Source of all values: a machine-learned model estimating the named method's output, not calculations or measurements. Some random noise has been added.

The table lists the surrogate r2SCAN segregation energy per dopant atom for Mg substituting for Si at the interface of Si(111) with an overlayer of CoSi (remark: an idealized interface) as -3.18 eV.
If surrogate r2SCAN is used for an interstitial Ti atom at the plane of contact between a-CaO and Si(100) (remark: an idealized interface; a learned potential made the glass), the resulting segregation energy (minimum dopant energy over interface sites minus its energy within the semiconductor) is about -0.6 eV.
Method: surrogate r2SCAN; property: segregation energy (minimum dopant energy over interface sites minus its energy within the semiconductor); structure: the Zn interstitial at the Sc<sub>2</sub>Pt/Si(110) interface (remark: an idealized interface); value: -1.58 eV.
Our surrogate r2SCAN estimate of the solute segregation energy (energy with the dopant at its preferred interface site less that with it in the semiconductor) for the ScAg (relaxed from COD 1509537)/Si(110) interface with P at a site normally held by Si (remark: an idealized interface) is about -1.03 eV.
With exchange and correlation described by surrogate r2SCAN, the segregation energy for the Mn interstitial at the buried interface of Lu<sub>3</sub>Si<sub>5</sub> (AlB2 type with ordered vacancies)-covered Ge(110) (remark: an idealized interface) is about -3.4 eV.
The value we adopt for the surrogate r2SCAN dopant segregation energy of the a-PrYO<sub>3</sub>/Ge(100) heterointerface hosting P substituting for Ge (remark: an idealized interface; a learned potential made the glass) is about -0.8 eV.
Applied to the Nb interstitial sitting between the Al film and the Si(100) surface (remark: an idealized interface), surrogate r2SCAN gives the segregation energy (dopant energy at the best interface site minus that inside the semiconductor) as about -1.5 eV.
Density functional theory with surrogate r2SCAN puts the dopant segregation energy (positive if the dopant prefers the semiconductor interior to every interface site) for the Al interstitial at the junction of Ta<sub>2</sub>Si and SiGe(100) (remark: an idealized interface) at -2.5 eV.
Based on surrogate r2SCAN, the bulk-to-interface segregation energy for Mo at an interstitial site at the interface of TiCu<sub>2</sub>Al (relaxed from COD 1541231) on SiGe(110) (remark: an idealized interface) is estimated at -2.18 eV.
System: substitutional As on the Si site at the plane of contact between Zr<sub>2</sub>Cu and Si(111) (remark: an idealized interface); functional: surrogate r2SCAN; segregation energy (best interface site versus semiconductor bulk, negative values favour pile-up): about -0.77 eV.
Density functional theory with surrogate r2SCAN puts the segregation energy (minimum dopant energy over interface sites minus its energy within the semiconductor) for Ga on the Si sublattice at the interface of Si(110) with an overlayer of HfGe<sub>2</sub> (C49) (remark: an idealized interface) at -0.63 eV.
The predicted segregation energy per dopant atom for substitutional Be placed at the ErZn<sub>12</sub>-on-SiGe(110) interface (remark: an idealized interface), using surrogate r2SCAN, is about -0.49 eV.
For reference, the surrogate r2SCAN dopant segregation energy for the N interstitial at the buried interface of Yb (fcc)-covered Si(100) (remark: an idealized interface) is -2.8 eV.
With exchange and correlation described by surrogate r2SCAN, the interface segregation energy (lowest-energy interface site minus semiconductor bulk site) for an interstitial Mn atom at the buried interface of VGe<sub>2</sub> (CrSi2 type)-covered Si(100) (remark: an idealized interface) is -2.0 eV.
The surrogate r2SCAN data give the energy of segregation (dopant at the optimal interface site minus dopant in the semiconductor) for an extra Au atom between lattice sites at the boundary between Si(111) and a film of YIn (remark: an idealized interface) as about -4.28 eV.
With the surrogate r2SCAN functional, the bulk-to-interface transfer energy (dopant energy at the best interface site minus that in the semiconductor) for an interface between V<sub>3</sub>Pd and Ge(110) containing the Mg_Ge substitutional defect (remark: an idealized interface) works out to -2.30 eV.
The surrogate r2SCAN value of the segregation energy per dopant atom for interstitial Nb at the boundary between Ge(100) and a film of a-PrYO<sub>3</sub> (remark: an idealized interface; a learned potential made the glass) is -2.3 eV.
